TiNi2B2 (Ibam, orthorhombic); ML-r2SCAN; solar energy absorption of an opaque layer: 41.1 %